Values estimated by a neural network for known or invented materials.

ML-HSE06, on the structure from r2SCAN predicts that Rb2KAuO2 [Pnnm] has an electronic permittivity of 3.1.